Surrogate-model predictions for real and hypothetical materials (not calculations)

* melt-quenched amorphous Si₀.₄₅Nb₀.₃₁Hf₀.₂₄O₂.₁₆: ML-r2SCAN+rVV10 (remark: a learned potential made the glass) formation energy -3.1 eV/atom
* CdBeTe2 (space group I-42d), Cd on Te's site: ML-HSE06 (remark: further charges may be stable) transition level above valence band (+1/0) 1.2 eV
* a-Ga₀.₉Hf₀.₁O₁.₀₅Si₀.₂₆/4H-SiC: ML-r2SCAN with hybrid band edges (remark: a learned potential made the glass; this method failed a lab check) electron barrier -0.5 eV
* junction between GaAs and Al₀.₈₇₅Ga₀.₁₂₅P₀.₈₇₅Sb₀.₁₂₅, coherently strained to (001)-oriented GaAs: ML-HSE06 with spin–orbit coupling (remark: this method failed a lab check) hole barrier from the first layer into the second 0.5 eV